crystal	space group	method	elastic constant C11 [GPa]
CrMg6N5	#193	ML-r2SCAN	219
Se5Sn3	#2	ML-r2SCAN	49